Output of a DFT surrogate for possibly hypothetical materials (not calculations).

Compound	Symmetry	Theory	Result
CaAc₂MnZnP₄	P2₁/c	ML-r2SCAN and r2SCAN+rVV10	high-frequency relative permittivity 10.8
Ag₄ZnSi₂S₇	Cc	ML-r²SCAN	optical dielectric constant calculated with r2SCAN 5.95
Be2InAsTe2	Cc	ML-HSE06	high-frequency relative permittivity 8.2
Ag₃Mn(PO₄)₂	C2/m	ML-r²SCAN	optical dielectric constant calculated with r2SCAN 4.48
Na₂ZnI₂Cl₂	P1̄	ML-r²SCAN	optical dielectric constant calculated with r2SCAN 3.01
Ba₈Te₄Se₃S	R3̄m	ML-r2SCAN and r2SCAN+rVV10	high-frequency relative permittivity 5.08
scandium tungsten oxide (Sc₂WO₆)	Pca2₁	ML-r²SCAN	optical dielectric constant calculated with r2SCAN 4.88
silver tantalum niobium oxide (Ag₄Ta₃NbO₁₂)	R3	ML-r²SCAN	high-frequency relative permittivity 5.93
strontium zirconium titanium nitride (Sr₄Zr₃TiN₈)	P3m1	ML-r²SCAN	optical dielectric constant calculated with r2SCAN 8.7
lanthanum yttrium titanium oxide (LaYTi₂O₇)	C2/c	ML-HSE06, on the structure from r2SCAN+rVV10	ion-clamped dielectric constant from the HSE06 hybrid functional 4.52
zinc calcium vanadium oxide (ZnCa₂V₂O₈)	R3̄	ML-HSE06	high-frequency relative permittivity 3.79
thallium lead selenide (Tl₄PbSe₃)	I4/mcm	ML-r²SCAN	optical dielectric constant calculated with r2SCAN 15.6
zinc gallium selenide	I4̄2m	ML-HSE06	high-frequency relative permittivity 6.56
silver niobate	R3̄c	ML-HSE06, on the structure from r2SCAN	ion-clamped dielectric constant from the HSE06 hybrid functional 6.06
MgScAlSiN₄	Pc	ML-HSE06	high-frequency relative permittivity 4.56
Ba₂Lu₂Sc₂MnSe₉	C2/c	ML-r²SCAN	optical dielectric constant calculated with r2SCAN 6.80